Neural-network predictions for real and hypothetical materials (not calculations):

Compound	Space group	Case	Method	Remark	Result
WSbON₃H₂	R3m	-	ML-hybrid DFT (HSE06)	-	estimated energy gap 2.2 eV
Zn₅Te₄S	Imm2	substitutional lithium impurity at the zinc site (LiZn)	ML-r2SCAN+rVV10 with HSE06 band edges	further charges may be stable	(0/-) CTL above the VBM 0.0 eV
LiPbNdIrO₆	P2₁	neutral oxygen vacancy (VO), O-rich	ML-DFT (r2SCAN)	-	E_f 2.5 eV
VNi₆Ir₂	C2/m	-	ML-DFT (r2SCAN)	-	estimated energy gap 0.0 eV
Be₄SiO₃N₂	Cmc2₁	-	ML-DFT (r2SCAN)	-	estimated energy gap 6.4 eV
Ti₆Cd₄Mo₃N₁₀	Pmma	-	ML-r2SCAN+rVV10	-	estimated energy gap 0.0 eV
copper niobium selenide (110) grown on silica(100) [I4̄2d]	-	-	ML-r2SCAN+rVV10 with HSE06 band edges	-	valence band lineup (Cu₃NbSe₄ measured from SiO₂) 3.8 eV
Hg7Cd24TaTe32	P-42m	-	ML-r2SCAN+rVV10	-	K_0 41 GPa
Zr2MnY2	P4/mbm	-	ML-DFT (r2SCAN)	-	estimated energy gap 0.0 eV
CdZrBr6	R-3	(0001) surface	ML-r2SCAN+rVV10	-	ionization potential 7.4 eV
K₆InF₁₂	R3̄	-	ML-DFT (r2SCAN)	-	estimated energy gap 1.0 eV
V₃Si₄Pd₅Pt₄	Ibam	neutral platinum vacancy (Vac(Pt)), Pt-rich	ML-DFT (r2SCAN)	-	E_f 1.7 eV